compound & space group & case & functional & remark & result \\
\hline
HfO$_{6}$Pt$_{2}$(131) surface & Cmmm & from the bulk band edges & ML-r2SCAN & - & ionization energy 6.4 eV \\
amorphous Mo66Bi34 oxide & - & - & ML-r²SCAN+rVV10 & a learned potential made the glass & density 6.2 g/cm³ \\
Ag$_{2}$PtSr$_{2}$ & P6/mmm & - & ML-r2SCAN & - & energy of formation -0.5 eV/atom \\
a-Ga$_{0.8}$Si$_{0.2}$O$_{1.6}$/SiGe interface & - & - & ML-r²SCAN with hybrid band edges & a learned potential made the glass; this method failed a lab check & electron barrier 0.2 eV \\
As$_{3}$NNb$_{4}$(20$\bar{2}$7) surface & P6$_{3}$/mmc & - & ML-r2SCAN & - & surface energy 2.0 J/m2 \\
amorphous Ti42Ta33Bi25 oxide & - & - & ML-r²SCAN+rVV10 & a learned potential made the glass & density 6.7 g/cm³ \\
non-crystalline tungsten lithium oxide (Li/(W+Li) = 0.33) & - & - & ML-r²SCAN+rVV10 & a learned potential made the glass & Young's modulus 41 GPa \\
Sc$_{4}$Si$_{7}$Sn & Cmce & - & ML-r2SCAN & - & bulk modulus 94 GPa \\
AlF$_{9}$Sn$_{3}$ & P2$_{1}$/c & - & ML-r²SCAN and r²SCAN+rVV10 & - & electronic permittivity 2.9 \\
Al$_{4}$Mg$_{21}$Se$_{2}$Zr & C2/m & - & ML-r2SCAN & - & energy of formation -0.2 eV/atom \\
BeGeSb$_{2}$ & Pna2$_{1}$ & Be and Ge on each other's sites, charge: 0 & ML-r2SCAN & - & energy to exchange two nearby atoms 0.8 eV \\
C$_{11}$H$_{4}$Te$_{3}$Se$_{2}$ & R$\bar{3}$m & - & ML-r²SCAN+rVV10 & - & hole mass 1.2 m_e \\
GeLi$_{2}$O$_{3}$ & Iba2 & - & ML-r2SCAN & - & electronic permittivity 2.9 \\
RbYCdSe$_{3}$ & Cmcm, no. 63 & evaluated at temperature T = 300 K & ML-r²SCAN+rVV10 & - & isotopically pure lattice thermal conductivity 1.3 W/(m K) \\
Fm-3m HfN(100) on P-4m2 Ga2AsP(100) [zincblende (110)] & - & - & ML-r²SCAN+rVV10 with HSE06 band edges & this method failed a lab check & electron barrier 1.3 eV \\
non-crystalline Te-Sn-Sb-Se (14 at.% Sn, 11 at.% Sb and 9 at.% Se, balance Te) & - & - & ML-r²SCAN+D3 & a learned potential made the glass & estimated gap without tail states 0.9 eV \\